Machine-learning estimates, not calculations

R32 Ni3S2(10-11) on I4/mmm TiH2(101) | estimated r2SCAN+rVV10 | work of separation W_sep 1.7 J/m2